Machine-learning estimates, not calculations

Formula & Symmetry & System & Theory & Remark & Result \\
\hline
sphalerite-type CdTe & - & complex of a Ga atom occupying a Cd site and I in place of one Te atom & ML-HSE06 & shallow levels aren't counted & location of ε(+2/0) above the valence band edge 1.4 eV \\
rhombohedral LaAlO3 & - & Sn_La-Cu_i pair & surrogate HSE06 & shallow levels aren't counted & thermodynamic charge transition level (+2/0) from the valence band 3.59 eV \\
4H-SiC & P63mc & B on Si's site next to Ru on C's site & surrogate HSE06 & shallow levels aren't counted & thermodynamic charge transition level (+2/+1) from the valence band 1.19 eV \\
beta-Si3N4 & P63/m & nearest-neighbour configuration of the N monovacancy and a vacancy left by a missing N atom & surrogate HSE06 & shallow levels aren't counted & -1/-2 charge-state transition energy above the VBM 3.48 eV \\
monoclinic HfO2 & P21/c & one Mn atom in an interstitial position paired with a single Cu interstitial at nearest-neighbour distance & ML-HSE06 & shallow levels aren't counted & transition level above valence band (+5/+4) 1.49 eV \\
quartz-type GeO2 & - & single Cu interstitial paired with interstitial F at nearest-neighbour distance & ML-predicted HSE06 & shallow levels aren't counted & transition level above valence band (+2/+1) 0.36 eV \\
β-Ga2O3 & C2/m & interstitial F next to a Li_i interstitial & surrogate HSE06 & shallow levels aren't counted & E(+2/+1) − E_VBM 0.21 eV \\
Si2N2O & Cmc21 & K_Si-V_N pair & surrogate HSE06 & shallow levels aren't counted & -3/-4 thermodynamic level (from VBM) 6.1 eV \\
silicon & - & one Mn atom in an interstitial position in the first coordination shell of S at a site normally held by Si & surrogate HSE06 & shallow levels aren't counted & transition level above valence band (+1/0) 1.03 eV \\
wurtzite GaN & - & As in place of one Ga atom paired with interstitial Ni & estimated HSE06 & shallow levels aren't counted & thermodynamic +3/+2 level above the valence band 0.56 eV \\
bulk 2H-WS2 & - & vacancy left by a missing S atom paired with substitutional Cl on the S site at nearest-neighbour distance & ML-estimated HSE06 & shallow levels aren't counted & transition level above valence band (0/-1) 1.28 eV \\
monoclinic ZrO2 & - & substitutional Nb on the Zr site immediately neighbouring Nb at a site normally held by Zr & ML-HSE06 & shallow levels aren't counted & transition level above valence band (-1/-2) 4.68 eV \\